Machine-learning estimates, not calculations

crystal	symmetry	system	method	remark	result
monoclinic HfO2	P21/c	Nb on Hf's site next to interstitial Li	ML-predicted HSE	shallow levels aren't counted	ε(0/+1) − Ev 4.15 eV
h-BN	-	nearest-neighbor Si_N–N_i pair	ML-HSE	-	association energy (energy released on pairing) for Si_N× + N_i′ → (Si_N-N_i)′ 3.9 eV
MgO	Fm-3m, #225	nearest-neighbor F_i–N_i pair	estimated HSE	-	association energy (energy released on pairing) for neutral defects 2.55 eV
zincblende GaAs	-	nearest-neighbor As_Ga–Ge_Ga pair	estimated HSE	shallow levels aren't counted	Ec − ε(+2/+3) 1.18 eV
α-Al2O3	R-3c	P on Al's site next to Ti on Al's site	ML-HSE	shallow levels aren't counted	ε(-3/-2) − Ev 6.78 eV
bixbyite In2O3	-	nearest-neighbor Cd_In–N_O pair	estimated HSE	-	association energy (energy released on pairing) for Cd_In′ + N_O••• → (Cd_In-N_O)•• 2.08 eV
monoclinic ZrO2	-	nearest-neighbor La_Zr–Ni_Zr pair	surrogate HSE	-	association energy (energy released on pairing) for La_Zr′ + Ni_Zr′ → (La_Zr-Ni_Zr)′′ 0.35 eV
SiC	F-43m, #216	interstitial nitrogen diffusion, 3C, -1 charge state	ML-predicted r²SCAN	-	migration barrier 2.43 eV
hafnon (HfSiO4)	-	nearest-neighbor Mg_Hf–N_O pair	ML-HSE	-	association energy (energy released on pairing) for Mg_Hf× + N_O•• → (Mg_Hf-N_O)•• 3.83 eV
GaN	P63mc, #186	interstitial iodine diffusion, wurtzite, +1 charge state	surrogate r²SCAN	-	migration barrier 1.14 eV
HfZrO4	Pc, #7	nearest-neighbor B_Zr–C_i pair, an ordered alloy	ML-estimated HSE	-	association energy (energy released on pairing) for neutral defects 4.52 eV
InGaZnO4	P2/m, #10	nearest-neighbor P_Ga–Si_Zn pair, an ordered alloy	surrogate HSE	shallow levels aren't counted	ε(+2/+4) − Ev 2.28 eV
w-AlN	-	nearest-neighbor Ge_Al–Mn_Al pair	ML-predicted HSE	-	association energy (energy released on pairing) for Ge_Al• + Mn_Al• → (Ge_Al-Mn_Al)•• -0.46 eV
zincblende SiGe	-	nearest-neighbor Bi_Ge–Bi_Ge pair, an ordered alloy	ML-HSE	-	association energy (energy released on pairing) for EF at the CBM -0.12 eV
Si2N2O	Cmc21, #36	interstitial chromium diffusion, orthorhombic, +3 charge state	ML-estimated HSE	-	migration barrier 0.69 eV
wurtzite ZnO	P63mc	C on Zn's site next to S on O's site	ML-predicted HSE	-	association energy (energy released on pairing) for C_Zn•• + S_O× → (C_Zn-S_O)•• 0.81 eV
diamond-cubic Ge	Fd-3m	Sn on Ge's site next to interstitial F	ML-HSE	shallow levels aren't counted	ε(-1/+1) − Ev 0.12 eV
zinc-blende GaP	F-43m	S on P's site next to interstitial F	surrogate HSE	-	association energy (energy released on pairing) for S_P• + F_i′ → (S_P-F_i)× 0.59 eV
diamond cubic Si	-	nearest-neighbor Ag_Si–Li_i pair	ML-HSE	-	association energy (energy released on pairing) for EF at midgap 0.63 eV
beta-Si3N4	-	nearest-neighbor Ge_Si–P_Si pair	ML-estimated HSE	-	association energy (energy released on pairing) for EF at the CBM -1.52 eV
zinc-blende GaSb	F-43m	Mn on Ga's site next to Te on Sb's site	ML-estimated HSE	-	association energy (energy released on pairing) for Mn_Ga′ + Te_Sb• → (Mn_Ga-Te_Sb)× 0.53 eV
beta-Ga2O3	C2/m, #12	nearest-neighbor C_Ga–Zr_Ga pair	ML-predicted HSE	shallow levels aren't counted	ε(0/+2) − Ev 3.97 eV
zircon (ZrSiO4)	-	nearest-neighbor N_O–Na_Zr pair	ML-estimated HSE	-	association energy (energy released on pairing) for neutral defects 3.45 eV
YF3	Pnma, #62	interstitial scandium diffusion, orthorhombic, +3 charge state	surrogate HSE	-	migration barrier 1.88 eV